# Properties predicted by machine learning for real and hypothetical materials

When a-LaZrHfOxNy (La:Zr:Hf = 55:24:21, O:N = 57:43) is calculated with ML-r2SCAN with HSE06's shift (remark: a learned potential made the glass; this method failed a lab check), the predicted optical gap E_opt from Tauc extrapolation is 3.1 eV.
We ran ML-r2SCAN with HSE06's shift on a-SiBOxNy (Si:B = 74:26, O:N = 50:50) (remark: a learned potential made the glass; this method failed a lab check) and found that its predicted optical gap E_opt from Tauc extrapolation is 5.0 eV.
We ran ML-r2SCAN with HSE06's shift on a-Si0.59In0.23Al0.18O1.795 (remark: a learned potential made the glass; this method failed a lab check) and found that its predicted optical gap E_opt from Tauc extrapolation is 4.5 eV.
We ran ML-r2SCAN with HSE06's shift on a-Ge0.12Te0.16Se0.72 (remark: a learned potential made the glass; this method failed a lab check) and found that its predicted optical gap E_opt from Tauc extrapolation is 1.2 eV.
When amorphous Ti62Ta38 oxynitride with 55% N is calculated with ML-r2SCAN with HSE06's shift (remark: a learned potential made the glass; this method failed a lab check), the predicted optical gap E_opt from Tauc extrapolation is 3.0 eV.
When a-Si0.47Ge0.34Ti0.15Ba0.04O1.96 is calculated with ML-r2SCAN with HSE06's shift (remark: a learned potential made the glass; this method failed a lab check), the predicted optical gap E_opt from Tauc extrapolation is 5.0 eV.
We ran ML-r2SCAN with HSE06's shift on a-Ge0.31As0.17Te0.52 (remark: a learned potential made the glass; this method failed a lab check) and found that its predicted optical gap E_opt from Tauc extrapolation is 0.5 eV.
We ran ML-r2SCAN with HSE06's shift on a-Ge0.49Te0.37Se0.14 (remark: a learned potential made the glass; this method failed a lab check) and found that its predicted optical gap E_opt from Tauc extrapolation is 0.4 eV.
When amorphous Se80Sr20 oxide is calculated with ML-r2SCAN with HSE06's shift (remark: a learned potential made the glass; this method failed a lab check), the predicted optical gap E_opt from Tauc extrapolation is 4.5 eV.
When a-Hf0.64Ta0.19Y0.09La0.08O2.01 is calculated with ML-r2SCAN with HSE06's shift (remark: a learned potential made the glass; this method failed a lab check), the predicted optical gap E_opt from Tauc extrapolation is 5.1 eV.
We ran ML-r2SCAN with HSE06's shift on a-Zr0.65Bi0.35O1.825 (remark: a learned potential made the glass; this method failed a lab check) and found that its predicted optical gap E_opt from Tauc extrapolation is 3.8 eV.
We ran ML-r2SCAN with HSE06's shift on amorphous Mg40Co36Si24 oxide (remark: a learned potential made the glass; this method failed a lab check) and found that its predicted optical gap E_opt from Tauc extrapolation is 4.2 eV.
We ran ML-r2SCAN with HSE06's shift on amorphous Sb46Se43S11 (remark: a learned potential made the glass; this method failed a lab check) and found that its predicted optical gap E_opt from Tauc extrapolation is 1.1 eV.
When a-Hf0.54Zr0.38B0.08O1.96 is calculated with ML-r2SCAN with HSE06's shift (remark: a learned potential made the glass; this method failed a lab check), the predicted optical gap E_opt from Tauc extrapolation is 5.2 eV.
When amorphous Hf78Y22 oxynitride with 46% N is calculated with ML-r2SCAN with HSE06's shift (remark: a learned potential made the glass; this method failed a lab check), the predicted optical gap E_opt from Tauc extrapolation is 3.3 eV.
We ran ML-r2SCAN with HSE06's shift on amorphous Zr34Te51Se15 (remark: a learned potential made the glass; this method failed a lab check) and found that its predicted optical gap E_opt from Tauc extrapolation is 1.4 eV.
When amorphous Si75Zr21B4 oxynitride with 5% N is calculated with ML-r2SCAN with HSE06's shift (remark: a learned potential made the glass; this method failed a lab check), the predicted optical gap E_opt from Tauc extrapolation is 5.4 eV.
When a-Hf0.71Al0.22La0.07O1.855 is calculated with ML-r2SCAN with HSE06's shift (remark: a learned potential made the glass; this method failed a lab check), the predicted optical gap E_opt from Tauc extrapolation is 5.6 eV.
When amorphous Na71Al29 oxynitride with 19% N is calculated with ML-r2SCAN with HSE06's shift (remark: a learned potential made the glass; this method failed a lab check), the predicted optical gap E_opt from Tauc extrapolation is 3.1 eV.
We ran ML-r2SCAN with HSE06's shift on amorphous Zr49B33Mo18 oxynitride with 50% N (remark: a learned potential made the glass; this method failed a lab check) and found that its predicted optical gap E_opt from Tauc extrapolation is 3.1 eV.
We ran ML-r2SCAN with HSE06's shift on a-Si0.34Hf0.22Zr0.23Mg0.21O1.79 (remark: a learned potential made the glass; this method failed a lab check) and found that its predicted optical gap E_opt from Tauc extrapolation is 5.7 eV.
We ran ML-r2SCAN with HSE06's shift on a-Bi0.77Y0.23O1.5 (remark: a learned potential made the glass; this method failed a lab check) and found that its predicted optical gap E_opt from Tauc extrapolation is 3.1 eV.
We ran ML-r2SCAN with HSE06's shift on amorphous Ba72Y28 oxide (remark: a learned potential made the glass; this method failed a lab check) and found that its predicted optical gap E_opt from Tauc extrapolation is 3.9 eV.
When a-Si0.51K0.2B0.17P0.12O1.675 is calculated with ML-r2SCAN with HSE06's shift (remark: a learned potential made the glass; this method failed a lab check), the predicted optical gap E_opt from Tauc extrapolation is 7.0 eV.
When a-Hf0.73B0.27O1.865 is calculated with ML-r2SCAN with HSE06's shift (remark: a learned potential made the glass; this method failed a lab check), the predicted optical gap E_opt from Tauc extrapolation is 5.6 eV.
When a-Ga0.46Co0.26Se0.28 is calculated with ML-r2SCAN with HSE06's shift (remark: a learned potential made the glass; this method failed a lab check), the predicted optical gap E_opt from Tauc extrapolation is 1.7 eV.
When a-Ge0.13Si0.14Te0.42S0.31 is calculated with ML-r2SCAN with HSE06's shift (remark: a learned potential made the glass; this method failed a lab check), the predicted optical gap E_opt from Tauc extrapolation is 0.8 eV.
We ran ML-r2SCAN with HSE06's shift on a-Si0.38Ge0.28Mg0.18La0.16O1.74 (remark: a learned potential made the glass; this method failed a lab check) and found that its predicted optical gap E_opt from Tauc extrapolation is 5.7 eV.
We ran ML-r2SCAN with HSE06's shift on a-ZnZrOxNy (Zn:Zr = 58:42, O:N = 87:13) (remark: a learned potential made the glass; this method failed a lab check) and found that its predicted optical gap E_opt from Tauc extrapolation is 3.5 eV.
We ran ML-r2SCAN with HSE06's shift on amorphous Ni53La20Al14B13 oxide (remark: a learned potential made the glass; this method failed a lab check) and found that its predicted optical gap E_opt from Tauc extrapolation is 4.4 eV.
We ran ML-r2SCAN with HSE06's shift on a-Si0.27Zr0.26Y0.25Ge0.22O1.875 (remark: a learned potential made the glass; this method failed a lab check) and found that its predicted optical gap E_opt from Tauc extrapolation is 5.6 eV.
When a-Si0.59Al0.3Zn0.11O1.74 is calculated with ML-r2SCAN with HSE06's shift (remark: a learned potential made the glass; this method failed a lab check), the predicted optical gap E_opt from Tauc extrapolation is 5.5 eV.